Machine-learning estimates, not calculations

Compound  Symmetry  Case  Functional  Remark  Result
rutile SnO₂  P4₂/mnm, no. 136  arsenic dopant on an oxygen site next to an iron dopant on a tin site  ML-predicted HSE06  -  pairing energy for As_O⁻ + Fe_Sn⁰ -> (As_O-Fe_Sn)⁻ (> 0 is attractive) 0.58 eV
monoclinic HfO₂  P2₁/c, no. 14  hafnium monovacancy next to a hafnium monovacancy  estimated HSE06  shallow levels aren't counted  (2-/3-) triple acceptor level below the conduction band 3.5 eV
4H-SiC  -  aluminum dopant on a silicon site next to a palladium dopant on a silicon site  surrogate HSE06  -  pairing energy for Al_Si⁻ + Pd_Si²⁻ -> (Al_Si-Pd_Si)³⁻ (> 0 is attractive) -0.83 eV
zinc-blende InP  F4̄3m, no. 216  fluorine dopant on a phosphorus site next to a niobium dopant on an indium site  ML-estimated HSE06  -  pairing energy for F_P⁰ + Nb_In⁰ -> (F_P-Nb_In)⁰ (> 0 is attractive) 0.86 eV
β-Ga₂O₃  C2/m, no. 12  niobium dopant on a gallium site next to a tin dopant on a gallium site  ML-predicted HSE06  shallow levels aren't counted  (3+/2+) triple donor level below the conduction band 1.72 eV
θ-Al2O3  C2/m  As on Al's site next to interstitial Fe  ML-estimated HSE06  -  pairing energy for As_Al⁺ + Feᵢ⁺ -> (As_Al-Feᵢ)²⁺ (> 0 is attractive) -0.05 eV
bulk 2H-WS₂  P6₃/mmc, no. 194  interstitial tantalum (Taᵢ) diffusion, neutral  ML-estimated r2SCAN  -  migration barrier 1.4 eV
GaSb-I  -  boron dopant on a gallium site next to interstitial copper  ML-HSE06  -  pairing energy for neutral defects (> 0 is attractive) 0.05 eV